Bi2InGaO6 [P21/c] was studied in ML-r2SCAN+rVV10, where its mean lattice thermal conductivity with one isotope of each element at 300 K by the Boltzmann equation in r2SCAN equals 2.62 W/(m K).